| Compound | Space group | Theory | Reflectance at 633 nm [%] |
|---|---|---|---|
| TcTi2C | Cmcm | ML-DFT-r2SCAN | 54.9 |
| SeGeOC | P4/mmm | ML-DFT-r2SCAN | 50.0 |
| Zr4SbAsTe2 | P2/m | ML-r²SCAN+rVV10 | 42.4 |
| LaCuAuMg5 | Imm2 | ML-DFT-r2SCAN | 69.0 |
| PdCoGe | P4/nmm | ML-DFT-r2SCAN | 50.7 |
| Ru2Rh6Ti | C2/m | ML-DFT-r2SCAN | 76.0 |
| AuBa2As3 | Fmmm | ML-r²SCAN+rVV10 | 41.6 |
| Sr8SiSn2OsW2 | C2/m | ML-DFT-r2SCAN | 44.0 |
| Ag2PdSr4 | C2/m | ML-DFT-r2SCAN | 63.0 |
| Ti2La9Si3Sb2C13 | C2/m | ML-DFT-r2SCAN | 38.6 |
| NiMg5LaSr3 | R-3m | ML-DFT-r2SCAN | 62.9 |
| Zn2NbHf3B2 | R-3m | ML-DFT-r2SCAN | 50.6 |